Properties predicted by machine learning for known or invented materials (not first-principles results).

ML-r²SCAN+rVV10 with HSE06 band edges run on ML WSe2 supported on Pt (110) (remark: this method failed a lab check) finished: electron barrier = 1.02 eV